Estimated by a model fitted to DFT

InI(001) covered by SiC2N4(111) by estimated r2SCAN+rVV10 => work of interfacial separation 0.61 J/m²
VIr3(100) covered by VN(100) by estimated r2SCAN+rVV10 => work of interfacial separation 3.3 J/m²